Values estimated by a neural network for real and hypothetical materials (not first-principles results)

With ML-r2SCAN, we obtain for V10Si7 (P-31m) a hydrostatic bulk modulus of 193 GPa. With ML-r2SCAN, we obtain for Hf2TiB6 (R32) a hydrostatic bulk modulus of 252 GPa. Calculations on NbNi2La7 (No. 53) with ML-r2SCAN yield a hydrostatic bulk modulus of 35 GPa. Calculations on Au3SbTe (No. 85) with ML-r2SCAN+rVV10 yield a hydrostatic bulk modulus of 52 GPa. Calculations on Au2AgTb (No. 166) with ML-r2SCAN yield a hydrostatic bulk modulus of 99 GPa. Calculations on SrScPt2Sn (I-4m2) with ML-r2SCAN yield a hydrostatic bulk modulus of 94 GPa. Calculations on Pt2IrCoCr4 (No. 59) with ML-r2SCAN yield a hydrostatic bulk modulus of 174 GPa. With ML-r2SCAN+rVV10, we obtain for Gd10Sr3Ba2Te20 (No. 5) a hydrostatic bulk modulus of 37 GPa.